Machine-learning estimates, not calculations

Formula; System; Method; Remark; Transition level above valence band (+1/0) [eV]
monoclinic HfO2; Re_Hf-Sc_Hf pair; ML-HSE06; shallow levels aren't counted; 2.8